Machine-learning estimates, not calculations

P-6m2 WN(10-12) on Cmc21 K2Se3(110) by ML-r2SCAN+rVV10 (remark: this method failed a lab check: work of separation) -> work of separation 1.7 J/m²